Estimated by a model fitted to DFT

When Mg substituting for Hf next to Si in place of one Hf atom in HfSiO4 (I41/amd) is calculated with ML-predicted HSE06, the binding energy (attraction positive) for Mg_Hf(0) + Si_Hf(+1) → Mg_Hf–Si_Hf(+1) is 0.96 eV.